Output of a DFT surrogate for real and hypothetical materials (not first-principles results).

According to ML-r²SCAN+rVV10, AlInN₂ (100) [wurtzite (11-20)] with a Ra (100) overlayer (remark: this method failed a lab check) has an ideal work of separation (W_sep) of 1.59 J/m².

According to ML-r²SCAN+rVV10, I4/mcm Nb5Si3(100) on Pbca HfO2(001) (remark: this method failed a lab check) has an ideal work of separation (W_sep) of 2.24 J/m².

According to ML-r²SCAN+rVV10, LaNdO₃ (001) (Pnma) with an As₂Se₃ (010) overlayer (remark: this method failed a lab check) has an ideal work of separation (W_sep) of 0.65 J/m².

At the ML-r²SCAN+rVV10 level, TiNb₃O₆ (101̄1) with a Ta₃AlC₂ (0001) overlayer (remark: this method failed a lab check) shows an ideal work of separation (W_sep) of 2.52 J/m².

At the ML-r²SCAN+rVV10 level, cubic CdSe (100) with a SiB₃ (110) overlayer (remark: this method failed a lab check) shows an ideal work of separation (W_sep) of 1.63 J/m².

According to ML-r²SCAN+rVV10, Pbam Bi2Al4O9(100) on P63/mmc MnTe(10-12) (remark: this method failed a lab check) has an ideal work of separation (W_sep) of 0.59 J/m².

According to ML-r²SCAN+rVV10, tetragonal PbTiO₃ (100) with a PtCoO₂ (0001) overlayer (remark: this method failed a lab check) has an ideal work of separation (W_sep) of 3.10 J/m².

According to ML-r²SCAN+rVV10, ZnPdF₆ (0001) with a MgI₂ (0001) overlayer (remark: this method failed a lab check) has an ideal work of separation (W_sep) of 0.24 J/m².

At the ML-r²SCAN+rVV10 level, Nb₄O₅ (100) with a Sn (100) overlayer, coincidence cell 2 (remark: this method failed a lab check) shows an ideal work of separation (W_sep) of 2.29 J/m².

According to ML-r²SCAN+rVV10, ZrS₂ (0001) with a ZrN (100) overlayer (remark: this method failed a lab check) has an ideal work of separation (W_sep) of 1.52 J/m².

At the ML-r²SCAN+rVV10 level, Pnma MgB4(100) on F-43m ScNiSb(100) (remark: this method failed a lab check) shows an ideal work of separation (W_sep) of 1.94 J/m².

At the ML-r²SCAN+rVV10 level, Pnma HfSi(001) on F-43m BP(110) (remark: this method failed a lab check) shows an ideal work of separation (W_sep) of 2.20 J/m².